These calculated values have been blurred a little, so none is exact

α-Al2O3, H-Ca pair (H_i–Ca_Al) | approximate HSE06 hybrid DFT | Eb for Ca_Al′ + H_i^{•} → (Ca_Al–H_i)^{×} (> 0 is attractive) 0.61 eV
ordered Hf0.5Zr0.5O2 (Pc, No. 7), La-La pair (La_Hf–La_Hf), ordered mixed crystal | approximate HSE06 hybrid DFT (remark: the host may rearrange around La_Hf–La_Hf(0); La_Hf–La_Hf can rearrange into a lower defect) | Eb for neutral pair from neutral constituents (> 0 is attractive) 0.59 eV
HfO2 (Pca2_1, No. 29), Ti-C pair (Ti_Hf–C_O) | approximate HSE06 hybrid DFT (remark: the host may rearrange around C_O–Ti_Hf(+4); the host may rearrange around C_O(+4)) | Eb for C_O^{••••} + Ti_Hf^{×} → (C_O–Ti_Hf)^{••••} (> 0 is attractive) 1.84 eV
zinc-blende SiGe (F-43m), vacancy of Si next to interstitial O, an ordered alloy | approximate HSE06 hybrid DFT (remark: v_Si–O_i(-2) can rearrange into a lower defect) | Eb for V_Si′′ + O_i^{×} → (V_Si–O_i)′′ (> 0 is attractive) 1.33 eV
wurtzite GaN (P63mc), Al on Ga's site next to O on N's site | approximate HSE06 hybrid DFT | Eb for Al_Ga^{×} + O_N^{•} → (Al_Ga–O_N)^{•} (> 0 is attractive) 0.13 eV
w-AlN, Zr-Ga pair (Zr_Al–Ga_Al) | approximate HSE06 hybrid DFT | Eb for EF at midgap (> 0 is attractive) 0.23 eV
4H-CSi, H-P pair (H_i–P_Si) | approximate HSE06 hybrid DFT | Eb for P_Si^{•} + H_i′ → (P_Si–H_i)^{×} (> 0 is attractive) 0.34 eV
monoclinic O2Zr (P2_1/c, No. 14), Nb-C pair (Nb_Zr–C_O) | approximate HSE06 hybrid DFT (remark: C_O–Nb_Zr(+7) may not be converged; C_O(+6) may not be converged) | Eb for C_O^{••••••} + Nb_Zr^{•} → (C_O–Nb_Zr)^{•••••••} (> 0 is attractive) -0.79 eV